A fitted model's guesses for materials that may not exist (not simulated directly).

With an ML model of a dielectric-dependent hybrid with spin–orbit coupling, we obtain for BaSn0.25Ti0.75O3/SrSnO3 on PbTiO3(001) (remark: this method failed a lab check) a valence band offset (first layer relative to the second layer) of 0.71 eV.
Calculations on the β-AlInₓGa₁₋ₓO₃ (x = 0.25)/β-(AlₓIn₁₋ₓ)₂O₃ (x = 0.75) interface on β-Ga₂O₃(010) with an ML model of a dielectric-dependent hybrid with spin–orbit coupling (remark: this method failed a lab check) yield a valence band offset (first layer relative to the second layer) of 0.15 eV.
Calculations on the PbZrO₃/LaAlₓY₁₋ₓO₃ (x = 0.25) interface on Sr₀.₅Pb₀.₅SnO₃(001) with an ML model of a dielectric-dependent hybrid with spin–orbit coupling (remark: this method failed a lab check) yield a valence band offset (first layer relative to the second layer) of 0.77 eV.
With an ML model of a dielectric-dependent hybrid with spin–orbit coupling, we obtain for the KNbO₃/NaTaₓSb₁₋ₓO₃ (x = 0.5) interface on SrTiO₃(001) (remark: this method failed a lab check) a valence band offset (first layer relative to the second layer) of 0.62 eV.
Calculations on the β-Al₀.₂₅In₀.₅Ga₁.₂₅O₃/β-(AlₓGa₁₋ₓ)₂O₃ (x = 0.375) interface on β-Ga₂O₃(010) with an ML model of a dielectric-dependent hybrid with spin–orbit coupling (remark: this method failed a lab check) yield a valence band offset (first layer relative to the second layer) of 0.12 eV.
Calculations on SrSnO3/Ba0.5Sr0.5Zr0.5Ge0.5O3 on La0.5Y0.5ScO3(001) with an ML model of a dielectric-dependent hybrid with spin–orbit coupling (remark: this method failed a lab check) yield a valence band offset (first layer relative to the second layer) of -0.36 eV.
With an ML model of a dielectric-dependent hybrid with spin–orbit coupling, we obtain for the BaHfₓTi₁₋ₓO₃ (x = 0.5)/CaSnO₃ interface on PrScO₃(001) (remark: this method failed a lab check) a valence band offset (first layer relative to the second layer) of 0.62 eV.
With an ML model of a dielectric-dependent hybrid with spin–orbit coupling, we obtain for the PbGeO₃/KTaO₃ interface on AgNbO₃(001) (remark: this method failed a lab check) a valence band offset (first layer relative to the second layer) of 0.99 eV.
Calculations on the β-(AlₓGa₁₋ₓ)₂O₃ (x = 0.375)/β-(InₓGa₁₋ₓ)₂O₃ (x = 0.125) interface on β-Al₀.₂₅Ga₁.₇₅O₃(010) with an ML model of a dielectric-dependent hybrid with spin–orbit coupling (remark: this method failed a lab check) yield a valence band offset (first layer relative to the second layer) of 0.04 eV.
Calculations on the β-Ga₂O₃/β-(InₓGa₁₋ₓ)₂O₃ (x = 0.25) interface on β-Ga₂O₃(010) with an ML model of a dielectric-dependent hybrid with spin–orbit coupling (remark: this method failed a lab check) yield a valence band offset (first layer relative to the second layer) of -0.05 eV.
With an ML model of a dielectric-dependent hybrid with spin–orbit coupling, we obtain for the β-Al₀.₂₅In₀.₂₅Ga₁.₅O₃/β-(AlₓGa₁₋ₓ)₂O₃ (x = 0.375) interface on β-AlGaO₃(010) (remark: this method failed a lab check) a valence band offset (first layer relative to the second layer) of 0.05 eV.
With an ML model of a dielectric-dependent hybrid with spin–orbit coupling, we obtain for the PbZrₓGe₁₋ₓO₃ (x = 0.25)/LaScO₃ interface on YInO₃(001) (remark: this method failed a lab check) a valence band offset (first layer relative to the second layer) of 0.72 eV.
Calculations on the AgNbO₃/KTaO₃ interface on BiAl₀.₂₅Sc₀.₇₅O₃(001) with an ML model of a dielectric-dependent hybrid with spin–orbit coupling (remark: this method failed a lab check) yield a valence band offset (first layer relative to the second layer) of 0.97 eV.
Calculations on the AgTaO₃/CaₓPb₁₋ₓZrO₃ (x = 0.5) interface on SrZr₀.₇₅Sn₀.₂₅O₃(001) with an ML model of a dielectric-dependent hybrid with spin–orbit coupling (remark: this method failed a lab check) yield a valence band offset (first layer relative to the second layer) of -0.40 eV.
Calculations on the SrTiO₃/NaTaₓSb₁₋ₓO₃ (x = 0.5) interface on NdGaO₃(001) with an ML model of a dielectric-dependent hybrid with spin–orbit coupling (remark: this method failed a lab check) yield a valence band offset (first layer relative to the second layer) of 1.00 eV.
With an ML model of a dielectric-dependent hybrid with spin–orbit coupling, we obtain for the KNbₓSb₁₋ₓO₃ (x = 0.75)/BaₓPb₁₋ₓSnO₃ (x = 0.5) interface on LaYO₃(001) (remark: this method failed a lab check) a valence band offset (first layer relative to the second layer) of 0.11 eV.
With an ML model of a dielectric-dependent hybrid with spin–orbit coupling, we obtain for the β-(AlₓIn₁₋ₓ)₂O₃ (x = 0.75)/β-Al₀.₂₅In₀.₂₅Ga₁.₅O₃ interface on β-Ga₂O₃(001) (remark: this method failed a lab check) a valence band offset (first layer relative to the second layer) of -0.29 eV.
Calculations on the PbSnO₃/BiScO₃ interface on LaInO₃(001) with an ML model of a dielectric-dependent hybrid with spin–orbit coupling (remark: this method failed a lab check) yield a valence band offset (first layer relative to the second layer) of -0.13 eV.
Calculations on the SrₓPb₁₋ₓHfO₃ (x = 0.5)/YScₓLu₁₋ₓO₃ (x = 0.5) interface on AgNbO₃(001) with an ML model of a dielectric-dependent hybrid with spin–orbit coupling (remark: this method failed a lab check) yield a valence band offset (first layer relative to the second layer) of 0.41 eV.
Calculations on Ba0.5Sr0.5Zr0.25Ti0.75O3/NaSbO3 on SrTiO3(001) with an ML model of a dielectric-dependent hybrid with spin–orbit coupling (remark: this method failed a lab check) yield a valence band offset (first layer relative to the second layer) of 0.91 eV.
With an ML model of a dielectric-dependent hybrid with spin–orbit coupling, we obtain for the Ba₀.₅Sr₀.₅Zr₀.₂₅Hf₀.₇₅O₃/LaScO₃ interface on BiScO₃(001) (remark: this method failed a lab check) a valence band offset (first layer relative to the second layer) of -0.51 eV.
Calculations on SrSn0.25Ti0.75O3/SrTiO3 on Ba0.5Pb0.5SnO3(001) with an ML model of a dielectric-dependent hybrid with spin–orbit coupling (remark: this method failed a lab check) yield a valence band offset (first layer relative to the second layer) of -0.24 eV.
Calculations on the KTaO₃/SrGeO₃ interface on SrTiO₃(001) with an ML model of a dielectric-dependent hybrid with spin–orbit coupling (remark: this method failed a lab check) yield a valence band offset (first layer relative to the second layer) of -0.44 eV.
Calculations on the KNbO₃/SrTiₓGe₁₋ₓO₃ (x = 0.75) interface on SmScO₃(001) with an ML model of a dielectric-dependent hybrid with spin–orbit coupling (remark: this method failed a lab check) yield a valence band offset (first layer relative to the second layer) of -0.11 eV.